These calculated values have been blurred a little, so none is exact.

In this work, the three-dimensional diffusion barrier (upper limit) for Ni migration by the interstitial mechanism in ZrO2 (P21/c, monoclinic, charge 0) at the approximate r2SCAN meta-GGA level is 3.1 eV.
The approximate r²SCAN+rVV10 value of the work of separation for cubic Mg3P2(110)/tetragonal MnF2(100) is 1.9 J m-2.
The table lists the approximate r²SCAN (Ansatz, relaxing) ΔE_seg per defect for the Cu Σ3(112) GB with interstitial H (site 1) and substitutional Si (small-volume site) as about -0.2 eV.
Evaluating the band offset shift (In0.5Al0.5As − InP) for N in place of As or P at the interface of In0.5Al0.5As on InP(001) (1.43×10¹⁴ per cm²) with approximate HSE06 hybrid DFT gives about 0.00 eV.
